Learned estimates of DFT results for materials that may not exist (not calculations):

We ran ML-r2SCAN on MnSn2AsRu8 (space group #1) and found that its figure of merit ρλ along the optimal transport axis is 17.9 ×10⁻¹⁶ Ω m².